Neural-network predictions for known or invented materials (not calculations).

ML-r²SCAN+rVV10 predicts that triclinic ordered CuAl5Te0.2S7.8 (P1) has a predicted band gap of 1.79 eV.
ML-r²SCAN+rVV10 predicts that Zn2GaSbN4 (Pc) has a shear modulus of 83 GPa.
ML-r²SCAN+rVV10 with HSE06 band edges gives V_Se in monoclinic Ag2SiSe3 (Cc) (growth conditions giving the lowest defect formation energy) (remark: further charges may be stable) a formation energy with Fermi level in mid gap of 1.22 eV.
ML-r²SCAN+rVV10 with HSE06 band edges predicts that monolayer ZrS2 on Cu(100) (remark: this method failed a lab check) has an electron barrier of 0.37 eV.
ML-r²SCAN+rVV10 with HSE06 band edges gives Cd (0001) in contact with layered boron nitride-structured BN (0001) an electron barrier of 2.69 eV.
ML-r²SCAN+rVV10 gives the Cu3Al (100)/Cu3Sn (001) interface (remark: this method failed a lab check) a work of separation of 2.46 J/m².
ML-hybrid DFT (HSE06) gives Dy on Ag's site in AgCuCdGeSe4 (I-4) (remark: further charges may be stable; 4f levels left out) a transition level above valence band (+1/0) of 0.76 eV.
ML-DFT (r2SCAN) gives melt-quenched amorphous Zr27Ge6.3O66.7 (remark: a learned potential made the glass) a static dielectric constant of 20.1.
ML-DFT (r2SCAN) predicts that melt-quenched amorphous Al–Hf–La–O–N (33.9 at.% Al, 6.1 at.% Hf, 3.5 at.% La, 32.8 at.% O and 23.7 at.% N) (remark: a learned potential made the glass) has a static dielectric constant of 12.8.
ML-r²SCAN+rVV10 with HSE06 band edges gives Ce (001) in contact with La-terminated La2SiO5 (010) an electron barrier of 1.34 eV.
ML-r²SCAN, quasi-harmonic to first order gives cubic Ta3Al2N (P4132) a mean linear thermal expansion at 300 K by r2SCAN of 6.5 10⁻⁶/K.
ML-DFT (r2SCAN) gives tetragonal La8Rh5Au (I-4) a shear modulus of 15.1 GPa.